# Machine-learning estimates for possibly hypothetical materials (not simulated directly)

Task: estimate the ML-r2SCAN+rVV10 result for AsPS₃ (space group P2₁/c, No. 14).
Answer: formation energy -0.21 eV per atom

Q: What does ML-DFT-r2SCAN give for BaCa₃Sc₃In₂Au₅ (space group Cmmm, No. 65)?
A: The formation energy is -0.73 eV per atom.